Learned estimates of DFT results for real and hypothetical materials (not simulated directly)

When La13Al13Ga6 in P4212 is calculated with ML-r²SCAN, the plasma frequency is 1.61 eV. When LaZrGa in P4/nmm is calculated with ML-r²SCAN, the plasma frequency is 3.14 eV. When a Ga(010) coating on sinoite-structured Si<sub>2</sub>N<sub>2</sub>O(110) is calculated with ML-r2SCAN+rVV10 (remark: this method failed a lab check), the work of separation is 1.47 J/m². When the Ga(001) (Cmce)/MgS(100) (Fm-3m) interface is calculated with ML-r2SCAN+rVV10 with HSE06 band edges (remark: this method failed a lab check), the electron barrier is 1.52 eV. When the neutral gold vacancy (V<sub>Au</sub>) in tetragonal BiZnAu<sub>4</sub> in P4/mmm (Au-rich) is calculated with ML-r²SCAN, the defect formation energy is 0.19 eV. When orthorhombic ordered Rb0.75K0.25Se in Pbam is calculated with ML-r2SCAN+rVV10, the shear modulus is 10.6 GPa. We ran ML-r2SCAN+rVV10 on monoclinic SnSiS<sub>4</sub> in P2/m and found that its bulk modulus is 39.8 GPa. We ran ML-r²SCAN on trigonal AlBe<sub>2</sub>Si<sub>3</sub>NO<sub>8</sub> in P3m1 and found that its hole mass is 2.85 m_e. When the Cd(10-10) (P6<sub>3</sub>/mmc)/K<sub>2</sub>PtS<sub>2</sub>(011) (Immm) interface is calculated with ML-r2SCAN+rVV10 with HSE06 band edges (remark: this method failed a lab check), the electron barrier is 0.94 eV. When crystalline PdW on amorphous Al2O3 with 4.5 O/nm² between them is calculated with ML-r²SCAN (remark: a learned potential made the glass; this method failed a lab check), the effective work function is 5.00 eV. When trigonal CoTlS<sub>2</sub> in P-3m1 is calculated with ML-r2SCAN+rVV10, the predicted band gap is 0.22 eV. We ran ML-r2SCAN+rVV10 with HSE06 band edges on Sb(0001) on LiYF4(101) (scheelite structure) and found that its electron barrier is 4.47 eV.